Estimates for ideal, clean interfaces

crystal & method & interfacial work of separation [J/m2] \\
\hline
Fd-3m TiW(100) [bcc (100)] on Pnma HfSi(210) & ML-predicted r2SCAN+rVV10 & 3.34 \\
R-3m CuAlO2(01-12) on Pnma SrZnO2(001) & ML-predicted r2SCAN+rVV10 & 1.97 \\